ML estimates for known or invented materials:

cubic CoNi3 (Pm-3m) / ML-r²SCAN / electronic density of states at the Fermi level N(EF): 1.13 per eV per atom
Rb3SmTa2S8 (P21) / ML-r2SCAN+rVV10 and r2SCAN / ν of the strongest IR band: 353 cm⁻¹
orthorhombic Co5In (Cmmm) / ML-r²SCAN / estimated Eg^SOC: 0.00 eV
tetragonal MnPTa (P4/nmm) / ML-r2SCAN+rVV10 / reflectance at a wavelength of 450 nm: 50.7 %